README: all listed values are machine-learned estimates of what the stated method would give and should not be cited as calculations or measurements. Some random noise has been added.

Our ML-r2SCAN estimate of the segregation energy per dopant atom for a single Au interstitial at the interface of Si(001) with an overlayer of Ti3Cu4 (remark: an idealized interface) is -2.8 eV.
With exchange and correlation described by ML-r2SCAN, the interfacial segregation energy for one Zn atom in place of a host Ge atom at the interface that Ge(110) forms with EuSi2 (remark: an idealized interface) is -0.7 eV.
The ML-r2SCAN segregation energy (dopant energy at the best interface site minus that inside the semiconductor) for interstitial Nb at the buried interface of Y5Ge3 (Mn5Si3 type)-covered Ge(111) (remark: an idealized interface) is -3.9 eV.
The ML-r2SCAN interface segregation energy for an interstitial Zr atom at the boundary between Si(001) and a film of EuSi2 (remark: an idealized interface) is -2.57 eV.
The ML-r2SCAN segregation energy (dopant energy at the best interface site minus that inside the semiconductor) for Sc3Si5 on SiGe(110) with a substitutional Sb atom at the interface (remark: an idealized interface) is -1.1 eV.
The segregation energy (minimum dopant energy over interface sites minus its energy within the semiconductor) that ML-r2SCAN assigns to interstitial H at the plane of contact between HfH2 (relaxed from COD 2310961) and Si(111) (remark: an idealized interface) is -1.4 eV.
The value we adopt for the ML-r2SCAN segregation energy (minimum dopant energy over interface sites minus its energy within the semiconductor) of Be at a site normally held by Si at the CoSi2/Si(111) interface (remark: an idealized interface) is -2.0 eV.
With exchange and correlation described by ML-r2SCAN, the segregation energy per atom (most stable interface position minus a position inside the semiconductor) for the Sc_i defect at the buried interface of Pd5In3-covered Si(111) (remark: an idealized interface) is -2.81 eV.
For Tl on SiGe(110) with the C interstitial at the interface (remark: an idealized interface), we find the ML-r2SCAN interface segregation energy (referenced to the dopant inside the semiconductor, negative if the best interface site attracts it) to be -1.0 eV.
